Machine-learning estimates, not calculations

Pm-3m LaPb3(100) on Fm-3m TbN(100) by estimated r2SCAN+rVV10 (remark: this method failed a lab check: work of separation) => W_sep 1.42 J m⁻²
R3̄m PdCoO₂(011̄2) deposited on Im3̄m Mo(110) by estimated r2SCAN+rVV10 => W_sep 3.81 J m⁻²
Fm3̄m Au(100) deposited on Fm3̄m ZrC(100) by estimated r2SCAN+rVV10 => W_sep 2.45 J m⁻²
Fm-3m Th(111) on C2/c ZnSiO3(110) by estimated r2SCAN+rVV10 (remark: this method failed a lab check: work of separation) => W_sep 2.28 J m⁻²
interface between Sn(100) and rhenium trioxide-type ReO₃(110) by estimated r2SCAN+rVV10 (remark: this method has passed no lab check, and failed one on pairs that react) => W_sep 0.58 J m⁻²
R-3 ScCl3(0001) on P63mc ZnO(0001)A by estimated r2SCAN+rVV10 => W_sep 1.12 J m⁻²
I41/amd Sn(100) on Pm-3m SrHg(100) by estimated r2SCAN+rVV10 => W_sep 1.54 J m⁻²
P6₃/mmc Mg(0001) deposited on Fm3̄m RbBr(100) by estimated r2SCAN+rVV10 (remark: this method failed a lab check: work of separation) => W_sep 0.17 J m⁻²
I4/mcm Co₂B(211) deposited on Pm3̄m YbHg(100) by estimated r2SCAN+rVV10 => W_sep 3.21 J m⁻²
I4/mcm Ta₂B(001) deposited on Cmce CoGe₂(110) by estimated r2SCAN+rVV10 => W_sep 4.92 J m⁻²
Fd-3m Ti2C(111) on Pnnm OsP2(001) by estimated r2SCAN+rVV10 (remark: this method failed a lab check: work of separation) => W_sep 5.38 J m⁻²
Pm3̄m LaAlO₃(110) deposited on Pnma GaO₂H(100) by estimated r2SCAN+rVV10 => W_sep 1.31 J m⁻²
Pm3̄m NbRh₃(111) deposited on P2₁/c MoO₂(101̄) by estimated r2SCAN+rVV10 => W_sep 2.64 J m⁻²
P6₃/mcm Ti₅Si₃(0001) deposited on P6̄m2 ZrTe(101̄0) by estimated r2SCAN+rVV10 => W_sep 1.62 J m⁻²
Im3̄m Nb(110) deposited on Cmcm YGe₃(001) by estimated r2SCAN+rVV10 => W_sep 3.04 J m⁻²
Fm-3m TiC(100) on Fm-3m ScSb(100) by estimated r2SCAN+rVV10 => W_sep 1.5 J m⁻²
Im3̄m Ta(110) deposited on Pnma ZrGe(001) by estimated r2SCAN+rVV10 => W_sep 3.64 J m⁻²
Pnnm Pd₂B(110) deposited on P6₃/mmc NbSe₂(0001) by estimated r2SCAN+rVV10 => W_sep 1.18 J m⁻²
Fd3̄m MgRh₂O₄(100) deposited on P4/nmm BaHCl(101) by estimated r2SCAN+rVV10 => W_sep 1.65 J m⁻²
Cmcm BaPd(010) deposited on Cmcm HfSi₂(010) by estimated r2SCAN+rVV10 => W_sep 1.6 J m⁻²
Fm-3m Co(100) on Fm-3m Al(111) by estimated r2SCAN+rVV10 => W_sep 4.28 J m⁻²
Cmcm NbB(010) deposited on R3̄m RbDyO₂(0001) by estimated r2SCAN+rVV10 (remark: this method failed a lab check: work of separation) => W_sep 0.39 J m⁻²
I4/mcm Hf₂Si(101) deposited on Pm3̄m HoRh(111) by estimated r2SCAN+rVV10 => W_sep 3.87 J m⁻²
Im3̄m Fe(110) deposited on P4/mmm Sr₂Nb₅O₉(001) by estimated r2SCAN+rVV10 => W_sep 2.09 J m⁻²
Pnma MoGe₂(101) deposited on P3̄m1 ZrTe₂(0001) by estimated r2SCAN+rVV10 => W_sep 0.86 J m⁻²
interface between Ta(110) and B-type pentoxide-type Ta₂O₅(111) by estimated r2SCAN+rVV10 (remark: this method failed a lab check: a work of adhesion's change between two substrates) => W_sep 2.27 J m⁻²
Pnma SrGd₂O₄(001) deposited on F4̄3m BeS(110) by estimated r2SCAN+rVV10 => W_sep 1.16 J m⁻²
I4/mcm W₂B(101) deposited on I4/mmm TiGa₃(112) by estimated r2SCAN+rVV10 => W_sep 3.88 J m⁻²
P6̄m2 WC(101̄1) deposited on I4/mmm SrGa₄(101) by estimated r2SCAN+rVV10 => W_sep 2.89 J m⁻²
Pm3̄m YAg(100) deposited on Fm3̄m LaTe(100) by estimated r2SCAN+rVV10 => W_sep 1.27 J m⁻²
C2/m TaTe2(20-1) on Pm-3m ScAl3(111) by estimated r2SCAN+rVV10 => W_sep 0.84 J m⁻²
I4/mcm CuAl₂(101) deposited on C2/m NbSb₂(101̄) by estimated r2SCAN+rVV10 => W_sep 1.43 J m⁻²